Output of a DFT surrogate (not calculations)

We ran an ML model of a learned potential on glassy Al0.63Si0.27Y0.1O1.52N0.08 and found that its volumetric mass density is 3.02 g cm⁻³.
We ran an ML model of a learned potential on glassy SrO-SiO2-La2O3 (20.7 mol% SiO2 and 8.7 mol% La2O3, balance SrO) and found that its volumetric mass density is 4.44 g cm⁻³.